# Output of a DFT surrogate for known or invented materials

We ran ML-r2SCAN meta-GGA on CrHf2Ir in P4/mmm, #123 and found that its unscreened plasma energy of free electrons is 4.08 eV.
We ran ML-r2SCAN meta-GGA on SrPdSi2 in Cmcm, #63 and found that its elastic constant (C44) is 46.8 GPa.
When KLiTiSe3 in C2/c, #15 is calculated with ML-r2SCAN+rVV10 shifted to the HSE06 gap, the refractive index at long wavelengths is 2.62.
We ran ML-r2SCAN meta-GGA on CaPtAgSi2 in I-4m2 and found that its Debye temperature is 318 K.
We ran ML-r2SCAN meta-GGA on Ru2AlGe2 in I4/mmm and found that its net moment is 0.000 μB/atom.
When YScPd in P4/nmm is calculated with ML-r2SCAN meta-GGA, the permittivity at 633 nm (ε1) is -2.8.
When a-BaO-TeO2 (molar ratio 83:17) is calculated with ML-r2SCAN with HSE06's shift (remark: a learned potential made the glass; this method failed a lab check), the refractive index at 633 nm is 1.954.
When the Pt3Sn(111)/N-terminated ε-Fe2N-type Ta2N(11−21) interface is calculated with ML-r2SCAN+rVV10, the spacing is 1.62 Å.
We ran ML-r2SCAN meta-GGA on TaZn2Pt in I4/mmm, #139 and found that its highest plasma frequency is 5.05 eV.
When Al6Ga5Cu3Ni7 in P1, #1 is calculated with ML-r2SCAN meta-GGA, the predicted band gap with spin-orbit coupling is 0.00 eV.
We ran ML-r2SCAN meta-GGA on Ba5Ga3Ge3F5 in P4/nmm, #129 and found that its isochoric specific heat at 298 K is 0.310 J/(g K).
We ran ML-r2SCAN meta-GGA on strontium vanadate chlorapatite (Sr5V3O12Cl) (at T = 300 K) and found that its isochoric heat capacity is 2.04 MJ/(m³ K).
We ran ML-r2SCAN meta-GGA on TaNiCo in Cmcm, #63 and found that its largest atomic moment is 1.42 μB.
We ran ML-r2SCAN meta-GGA on InC in Pcc2, #27 and found that its elastic constant (C44) is 24.3 GPa.
We ran ML-r2SCAN meta-GGA on TeGa2 in C2, #5 and found that its Young's modulus is 53 GPa.
When a-SrO–SiO2–Ta2O5 (53.8 mol% SrO, 36.3 mol% SiO2, 9.9 mol% Ta2O5) is calculated with ML-r2SCAN+rVV10 (remark: a learned potential made the glass), the mean coordination of the cations is 5.75.
When I41/amd TiO2(101) on Pnma TiSi(210) is calculated with ML-r2SCAN+rVV10, the shortest distance across is 1.81 Å.
When LaNiPdAl2 in P4/nmm is calculated with ML-r2SCAN meta-GGA, the formation energy with spin-orbit coupling is -0.72 eV/atom.
When Th3Si2Te in Immm, #71 is calculated with ML-r2SCAN meta-GGA, the states at Fermi level is 0.481 per eV per atom.
When CdZnS2 in Pmn2_1, #31 is calculated with ML-r2SCAN+rVV10 shifted to the HSE06 gap, the direct absorption at 589 nm is 0.0 per μm.
When BeCdSi2P2N2 in Pc, #7 (at T = 300 K) is calculated with ML-r2SCAN meta-GGA, the median free path (heat carriers) is 200 nm.
We ran ML-r2SCAN+rVV10 on Tb5In2Sn2BS8 in Amm2, #38 and found that its interband ε2 (1 eV) is 7.2.
We ran ML-r2SCAN+U and HSE06 on Sr2Mn2SnGeF12 in P3, #143 and found that its strongest infrared line is 278 cm-1.
We ran ML-r2SCAN + spin-orbit coupling on La2Zn3Cd2As2O5 in R-3m and found that its valence spin splitting coefficient α is 0.0000 eV Å.
We ran ML-r2SCAN meta-GGA on RhPtAl2 in P4/mmm, #123 and found that its rms Fermi velocity is 7.58 ×10⁵ m/s.
We ran ML-r2SCAN meta-GGA on BaInPt4Bi2 in P-6m2, #187 and found that its sunlight absorbed by an opaque piece is 39.9 %.
We ran ML-r2SCAN meta-GGA on SrVMgF6 in C2/c, #15 and found that its predicted least direct gap slope with log volume is -2.38 eV.
We ran ML-r2SCAN with HSE06 band edges on a N dopant on a S site (N_S) in silver tetrathioarsenate in Pmn2_1, #31 (Δμ at the growth limit of lowest defect ΔHf) (remark: further charges may be stable) and found that its formation energy with Fermi level at valence band top (charge +1) is 3.74 eV.
When thallium cadmium trifluoride in Pnma, #62 is calculated with ML-HSE06 hybrid DFT, the predicted least direct gap with spin-orbit coupling is 4.62 eV.
We ran ML-r2SCAN+rVV10 shifted to the HSE06 gap on SrCaMgBr6 in P-31c, #163 and found that its efficiency of an ideal solar cell 0.5 μm thick by direct absorption is 0.0 %.
We ran ML-r2SCAN meta-GGA on K2PdO2 in Immm and found that its birefringence is 0.540.
We ran ML-r2SCAN+rVV10 on Sr3YIn2PdSe8 in Cmmm, #65 and found that its colour CIELAB (L*) is 56.3.